Estimated by a model fitted to DFT

Calculations on P-3m1 SnS2(0001) on Pn-3m SiC2N4(111) with ML-r2SCAN+rVV10 yield a work of separation per unit area of 0.26 J m⁻².

Calculations on I4/mmm Pt2Si(100) on R3m BaTiO3(11-20) with ML-r2SCAN+rVV10 (remark: this method failed a lab check: work of separation) yield a work of separation per unit area of 1.35 J m⁻².

With ML-r2SCAN+rVV10, we obtain for CuAu(110) deposited on AlAs(111)A (remark: this method failed a lab check: work of separation) a work of separation per unit area of 1.64 J m⁻².

With ML-r2SCAN+rVV10, we obtain for I4/mmm Pa(101) on Pnma HfSi(210) a work of separation per unit area of 3.07 J m⁻².

With ML-r2SCAN+rVV10, we obtain for Nd2O3(0001) deposited on Li2S(111) a work of separation per unit area of 1.37 J m⁻².

Calculations on CaMg2Bi2(0001) deposited on LiC(011) with ML-r2SCAN+rVV10 yield a work of separation per unit area of 0.8 J m⁻².

Calculations on P63/mmc Hf2S(10-12) on Fm-3m TiN(100) with ML-r2SCAN+rVV10 yield a work of separation per unit area of 2.19 J m⁻².

Calculations on HfMo2(100) deposited on ScB2(11-20) with ML-r2SCAN+rVV10 yield a work of separation per unit area of 5.1 J m⁻².

With ML-r2SCAN+rVV10, we obtain for V(110) on NiGe(111) (MnP structure) (remark: this method has passed no lab check, and failed one on pairs that react) an interface separation energy of 4.03 J m⁻².

Calculations on DyH2(111) deposited on ScAl3(111) with ML-r2SCAN+rVV10 yield a work of separation per unit area of 1.59 J m⁻².

Calculations on Ti3Se4(10-10) deposited on NbB2(11-20) with ML-r2SCAN+rVV10 yield a work of separation per unit area of 1.97 J m⁻².

With ML-r2SCAN+rVV10, we obtain for Ti2Se(100) deposited on Mo(110) a work of separation per unit area of 3.88 J m⁻².

Calculations on NiSi2(111) deposited on NaI(100) with ML-r2SCAN+rVV10 (remark: this method failed a lab check: work of separation) yield a work of separation per unit area of 0.32 J m⁻².

Calculations on Cr2AlC(0001) deposited on cubic ZrO2(111) with ML-r2SCAN+rVV10 (remark: this method failed a lab check: work of separation) yield a work of separation per unit area of 1.95 J m⁻².

With ML-r2SCAN+rVV10, we obtain for the Pd-ended PdCoO2(0001)–Sr(001) interface (remark: this method has passed no lab check, and failed one on pairs that react) an interface separation energy of 2.71 J m⁻².

With ML-r2SCAN+rVV10, we obtain for NdB3O6(10-1) deposited on t-HfO2(001) a work of separation per unit area of 1.4 J m⁻².

With ML-r2SCAN+rVV10, we obtain for LaH2(111) deposited on YGe(010) a work of separation per unit area of 1.63 J m⁻².

With ML-r2SCAN+rVV10, we obtain for LaSe(100) deposited on Ca4Bi2O(001) (remark: this method failed a lab check: work of separation) a work of separation per unit area of 0.55 J m⁻².

With ML-r2SCAN+rVV10, we obtain for Ni3Sn4(100) deposited on RbHoSe2(10-11) (remark: this method failed a lab check: work of separation) a work of separation per unit area of 0.95 J m⁻².

Calculations on the diamond-type C(110)–Sr(001) interface with ML-r2SCAN+rVV10 (remark: this method failed its lab check) yield an interface separation energy of 2.23 J m⁻².

With ML-r2SCAN+rVV10, we obtain for LiRhO2(0001) deposited on Rb2PtC2(10-10) a work of separation per unit area of 1.12 J m⁻².

With ML-r2SCAN+rVV10, we obtain for Ag(100) deposited on RbNdS2(10-11) (remark: this method failed a lab check: work of separation) a work of separation per unit area of 0.5 J m⁻².

Calculations on NdCd(110) deposited on RuO2(101) with ML-r2SCAN+rVV10 yield a work of separation per unit area of 3.68 J m⁻².

Calculations on PaN(111) deposited on α-W(110) with ML-r2SCAN+rVV10 yield a work of separation per unit area of 4.43 J m⁻².

Calculations on RuB2(100) deposited on Na(110) with ML-r2SCAN+rVV10 yield a work of separation per unit area of 1.75 J m⁻².

Calculations on MgH2(100) deposited on HfSiO4(110) with ML-r2SCAN+rVV10 yield a work of separation per unit area of 2.01 J m⁻².

Calculations on P63/mcm Mn5Ge3(10-10) on Fm-3m PbSe(110) with ML-r2SCAN+rVV10 (remark: this method failed a lab check: work of separation) yield a work of separation per unit area of 1.03 J m⁻².

With ML-r2SCAN+rVV10, we obtain for Cu(111) deposited on CuAlS2(101) (remark: this method failed a lab check: work of separation) a work of separation per unit area of 1.23 J m⁻².

With ML-r2SCAN+rVV10, we obtain for FeAs2(010) deposited on SrGeTeO6(11-20) a work of separation per unit area of 1.55 J m⁻².

With ML-r2SCAN+rVV10, we obtain for ScNiBi(110) deposited on PbTi3O7(100) a work of separation per unit area of 1.19 J m⁻².

With ML-r2SCAN+rVV10, we obtain for ZrTe3(001) deposited on Ca4As2O(001) (remark: this method failed a lab check: work of separation) a work of separation per unit area of 0.5 J m⁻².

Calculations on MoC(10-10) deposited on Nb2Se9(001) with ML-r2SCAN+rVV10 (remark: this method failed a lab check: work of separation) yield a work of separation per unit area of 0.99 J m⁻².